These calculated values have been blurred a little, so none is exact

approximate DFT-HSE06 run on monoclinic HfO₂ (P2₁/c, #14), tin–fluorine complex (Sn_{Hf}–Fᵢ) (remark: Sn_Hf–F_i can rearrange into a lower defect) finished: transition level above valence band (0/-1) = 1.4 eV